Estimates, from a fitted model

Each compound, then its ML-estimated elastic stiffness c_12 [GPa]
ScTlO2 = 72
RbCdH3 = 16.0
BiVS₄ = 23.7
tetragonal selenium dibromide (No. 92) = 6.5
Mo₅V₂.₉₅Cr₀.₀₅ = 153
NI3 = 7.1
MoNi₂ = 198
Co₃Sb₂.₅₅Te₄.₄₅ = 36.2